# Properties predicted by machine learning for possibly hypothetical materials

When Zn₁₇In₅Te₈As₃S₁₂ [C2/m] is calculated with ML-r²SCAN+rVV10, the V/N is 24.5 Å³ per atom.